Surrogate-model predictions for possibly hypothetical materials:

## Ge3SiS8 [P-4m2]
ML-r2SCAN results
hole mass: 1.3 m_e

## Sc18B2Rh5O42 [C2]
ML-r2SCAN results
hole mass: 12 m_e

## KCrMo3F15 [P63mc]
ML-r2SCAN+U+rVV10 results
hole mass: 19 m_e

## SrCa2S3 [Immm]
ML-r2SCAN+rVV10 results
hole mass: 0.8 m_e

## ZnPuBr6 [R-3]
ML-r2SCAN+rVV10 results
hole mass: 2.7 m_e

## Ca3TeO6 [R3]
ML-r2SCAN results
hole mass: 6 m_e

## FrLiCuBi [C2/c]
ML-r2SCAN+rVV10 results
hole mass: 0.7 m_e

## Pb2ZrTiO6 [Cm]
ML-r2SCAN results
hole mass: 0.7 m_e